Neural-network predictions for possibly hypothetical materials (not first-principles results):

| crystal | space group | system | method | result |
|---|---|---|---|---|
| KLiPrNbO5 | P4/nmm | at 300 K | ML-r2SCAN | isotopically pure lattice thermal conductivity 3.1 W/(m K) |
| rhombohedral Rh3Te2 | R32 | (10-11) surface | ML-r2SCAN | adsorption energy of CO by r2SCAN -1.8 eV |
| orthorhombic FrAcMnSe3 | Cmcm | at a temperature of 300 K | ML-r²SCAN+rVV10 | isotopically pure lattice thermal conductivity 1.1 W/(m K) |
| rhombohedral ordered SrTe0.5Se0.5 | R3m | - | ML-r2SCAN | electronic permittivity by r2SCAN 4.9 |